Output of a DFT surrogate for known or invented materials:

We ran ML-DFT-r2SCAN on Ta6InPt in Pnma and found that its E_coh per atom is 7.17 eV atom⁻¹.
When monoclinic Hf2CoGa3 in Cm is calculated with ML-DFT-r2SCAN, the E_coh per atom is 4.81 eV atom⁻¹.